ML-r2SCAN gives Sr3LaHfRuO9 (C2/m) a CBM effective mass of 1.29 m0.

ML-r2SCAN gives an isolated Cu impurity in Y (P63/mmc) an E_sol relative to the pure solute element of 0.48 eV.

an ML model of the study of adsorption in HSE06+D4 (starting from r2SCAN+rVV10's structures) gives the (111) surface of Ni5Se2 (C2/c) an O* adsorption energy ΔE_ads (hybrid DFT, HSE06+D4) of 1.08 eV.

ML-r2SCAN+rVV10 with HSE06 band edges predicts that a P atom occupying a S lattice site in HfS2 (P-3m1) (optimal growth conditions for forming the defect) (remark: further charges may be stable) has a formation energy ΔE_f with the Fermi level at the center of the bandgap of 1.58 eV.

ML-HSE06 predicts that (NH4)2ZnF4 (P21/c) has a predicted bandgap of 6.90 eV.

ML-r2SCAN predicts that LaCuPt2Ga2 (P-3m1) has a bulk elastic modulus of 123 GPa.

ML-r2SCAN predicts that a (01-15)-oriented Rh5Li2 surface (R-3m) has a WF of 4.32 eV.

ML-r2SCAN+rVV10 predicts that monolayer α-In2Se3 (tetrahedral In down) on ZrN(100) has an ideal work of separation (unrelaxed) of 1.58 J m⁻².